Estimates from a network trained on simulations for real and hypothetical materials:

Q: What does ML-r2SCAN+rVV10 give for Zn(0001) on WO3(010) (monoclinic tungsten trioxide structure) (remark: this method failed a lab check)?
A: The work of separation is 0.52 J/m².

Task: estimate the ML-HSE06 result for RbGaSe3 (R-3).
Answer: predicted band gap 2.47 eV